Task: estimate the ML-HSE06 + SOC result for a SiGe (18.75% Ge)/SiGe (25% Ge) heterostructure on a (001) Si substrate (remark: this method failed a lab check).
Answer: Ec(Si0.75Ge0.25) - Ec(Si0.8125Ge0.1875) 0.02 eV

Q: What does ML-HSE06 + SOC give for an InGaAs (50% In)/In0.375Al0.625As0.8125Sb0.1875 heterostructure on a (110) InP substrate (remark: this method failed a lab check)?
A: The Ec(In0.375Al0.625As0.8125Sb0.1875) - Ec(In0.5Ga0.5As) is 0.70 eV.

Q: What does ML-HSE06 + SOC give for an In0.125Al0.375Ga0.5N/In0.125Al0.8125Ga0.0625N heterostructure on a (10−10) ZnO substrate (remark: this method failed a lab check)?
A: The Ec(In0.125Al0.8125Ga0.0625N) - Ec(In0.125Al0.375Ga0.5N) is 0.43 eV.

Task: estimate the ML-HSE06 + SOC result for an AlAsP (6.25% P)/AlGaAs (18.75% Al) heterostructure on a (001) In0.375Al0.625As substrate (remark: this method failed a lab check).
Answer: Ec(Al0.1875Ga0.8125As) - Ec(AlAs0.9375P0.0625) -0.13 eV

Q: What does ML-HSE06 + SOC give for Al0.75Ga0.25As/AlAs on InP(001) (remark: this method failed a lab check)?
A: The Ec(AlAs) - Ec(Al0.75Ga0.25As) is -0.09 eV.

Q: What does ML-HSE06 + SOC give for an In0.6875Al0.25Ga0.0625P/SiGe (62.5% Ge) heterostructure on a (001) GaAs substrate (remark: this method failed a lab check)?
A: The Ec(Si0.375Ge0.625) - Ec(In0.6875Al0.25Ga0.0625P) is -0.29 eV.

Q: What does ML-HSE06 + SOC give for an In0.125Al0.375Ga0.5N/InAlN (12.5% In) heterostructure on a (0001) AlN substrate (remark: this method failed a lab check)?
A: The Ec(In0.125Al0.875N) - Ec(In0.125Al0.375Ga0.5N) is 0.59 eV.

Task: estimate the ML-HSE06 + SOC result for a HgZnSe (50% Hg)/ZnSeTe (50% Te) heterostructure on a (001) Zn0.125Cd0.875Se substrate (remark: this method failed a lab check).
Answer: Ec(ZnSe0.5Te0.5) - Ec(Hg0.5Zn0.5Se) 1.24 eV

Task: estimate the ML-HSE06 + SOC result for In0.125Al0.75Ga0.125As/GaAs0.125P0.875 on GaAs(110) (remark: this method failed a lab check).
Answer: Ec(GaAs0.125P0.875) - Ec(In0.125Al0.75Ga0.125As) -0.02 eV

Task: estimate the ML-HSE06 + SOC result for an In0.5Al0.375Ga0.125As/InGaAs (87.5% In) heterostructure on a (001) Si0.03125Ge0.96875 substrate (remark: this method failed a lab check).
Answer: Ec(In0.875Ga0.125As) - Ec(In0.5Al0.375Ga0.125As) -0.56 eV

Q: What does ML-HSE06 + SOC give for an In0.0625Ga0.9375As0.9375P0.0625/In0.125Ga0.875As0.8125P0.1875 heterostructure on a (001) GaAs substrate (remark: this method failed a lab check)?
A: The Ec(In0.125Ga0.875As0.8125P0.1875) - Ec(In0.0625Ga0.9375As0.9375P0.0625) is 0.01 eV.

Task: estimate the ML-HSE06 + SOC result for a GaAsP (43.75% P)/In0.4375Ga0.5625As0.9375P0.0625 heterostructure on a (001) InP substrate (remark: this method failed a lab check).
Answer: Ec(In0.4375Ga0.5625As0.9375P0.0625) - Ec(GaAs0.5625P0.4375) -0.39 eV